Q: What does ML-r²SCAN+rVV10 with HSE06 band edges give for a cubic TaC(100) contact to cubic BaTe(100) (remark: this method failed a lab check)?
A: The Schottky barrier to the conduction band is 0.55 eV.

Q: What does ML-r²SCAN+rVV10 with HSE06 band edges give for Fd-3m ZnAl2S4(111) on C2/c CaAl4O7(100)?
A: The valence band lineup (ZnAl2S4 measured from CaAl4O7) is 1.90 eV.

Q: What does an ML model of the study of a defect (r²SCAN, against HSE06's band edges) give for sodium at an interstitial site (Na_i) in Cu2ZnSiTe2Se2 (C2) (remark: further charges may be stable)?
A: The defect formation energy E_f (EF at midgap, most favorable chemical potentials) is 1.73 eV.

Q: What does ML-r2SCAN give for double perovskite NaBa2ReO6?
A: The hole effective mass is 3.24 m_0.